Estimated by a model fitted to DFT

Calculations on interstitial Cl next to interstitial vanadium (V, which isn't a vacancy) in 4H-SiC [P63mc] with ML-estimated HSE06 yield an association energy (Cl$_{\mathrm{i}}^{-}$ + vanadium$_{\mathrm{i}}^{0}$ ⇌ (Cl$_{\mathrm{i}}$-vanadium$_{\mathrm{i}}$)$^{-}$, positive if bound) of 1.11 eV.

With ML-HSE06, we obtain for a fluorine–copper defect pair (F$_{\mathrm{O}}$–Cu$_{\mathrm{i}}$) in sapphire (aluminium oxide) an association energy (neutral pair from neutral constituents, positive if bound) of 3.06 eV.